# Learned estimates of DFT results (not first-principles results)

NaF(100) [Fm-3m]/Ga₂AsP(001) [P-4m2] [zincblende (100)] heterojunction | ML-r2SCAN+rVV10 with HSE06 band edges | valence offset (film less substrate) -5.49 eV
Immm Na2PtO2(010) on F-43m ZnTe(100), fit 2 | ML-r2SCAN+rVV10 with HSE06 band edges | valence offset (film less substrate) -0.53 eV
NaRhO₂(0001) [R-3m]/SiS₂(010) [Ibam] heterojunction | ML-r2SCAN+rVV10 with HSE06 band edges | valence offset (film less substrate) 2.37 eV
PdSe₂(001) [Pbca]/GaAs(110) [F-43m] heterojunction | ML-r2SCAN+rVV10 with HSE06 band edges | valence offset (film less substrate) 0.11 eV
InP(110) [F-43m]/ScTaO₄(11-1) [P2/c] heterojunction | ML-r2SCAN+rVV10 with HSE06 band edges | valence offset (film less substrate) 2.98 eV
CaHBr(001) [P4/nmm]/Ge(110) [Fd-3m] heterojunction | ML-r2SCAN+rVV10 with HSE06 band edges | valence offset (film less substrate) -2.70 eV
CaSnO₃(001) [Pnma]/ZrS₃(001) [P2₁/m] heterojunction | ML-r2SCAN+rVV10 with HSE06 band edges | valence offset (film less substrate) -0.76 eV
Bi₂GeTe₄(0001) [R-3m]/Si(100) [Fd-3m] heterojunction, fit 2 | ML-r2SCAN+rVV10 with HSE06 band edges | valence offset (film less substrate) 0.03 eV
SrN₆(001) [Fddd]/Al₂O₃(11-23) [R-3c] heterojunction | ML-r2SCAN+rVV10 with HSE06 band edges | valence offset (film less substrate) 0.69 eV
Ag₂BaS₂(0001) [P-3m1]/KF(100) [Fm-3m] heterojunction | ML-r2SCAN+rVV10 with HSE06 band edges | valence offset (film less substrate) 3.45 eV
BaZrO₃(110) [Pm-3m]/InN(11-20) [P6₃mc] heterojunction | ML-r2SCAN+rVV10 with HSE06 band edges | valence offset (film less substrate) -1.65 eV
TeO₃(0001) [R-3c]/KrF₂(101) [I4/mmm] heterojunction | ML-r2SCAN+rVV10 with HSE06 band edges | valence offset (film less substrate) -0.08 eV
WO₃(001) [P4/nmm]/SrZrO₃(010) [Pnma] heterojunction | ML-r2SCAN+rVV10 with HSE06 band edges | valence offset (film less substrate) -1.26 eV
CdCN₂(11-20) [R-3m]/LaOF(001) [P4/nmm] heterojunction, fit 2 | ML-r2SCAN+rVV10 with HSE06 band edges | valence offset (film less substrate) 1.03 eV
NdPdBi(110) [F-43m]/Bi₂O₂Te(112) [I4/mmm] heterojunction | ML-r2SCAN+rVV10 with HSE06 band edges (remark: 4f levels left out) | valence offset (film less substrate) 0.91 eV
GaO₂H(100) [Pnma]/SnSe(100) [Pnma] heterojunction, fit 2 | ML-r2SCAN+rVV10 with HSE06 band edges | valence offset (film less substrate) -4.09 eV